Learned estimates of DFT results for materials that may not exist

At the ML-DFT-r2SCAN level, a single Lu ↔ Mo site swap in lutetium molybdate (Lu₂Mo₃O₁₂) in Pbcn (charge: 0) shows an E_f (close antisite pair) of 5.62 eV. According to ML-DFT-r2SCAN, C and N on each other's sites in C12H16N3O2 in C2/c (charge: 0) has an E_f (close antisite pair) of 0.75 eV. According to ML-DFT-r2SCAN, a single Ge ↔ Sr site swap in distrontium germanide (Sr₂Ge) in Fm3̄m (charge: 0) has an E_f (close antisite pair) of 5.17 eV. According to ML-DFT-r2SCAN, Co and Ta on each other's sites in TaCoRh in Pnma (charge: 0) has an E_f (close antisite pair) of 1.38 eV.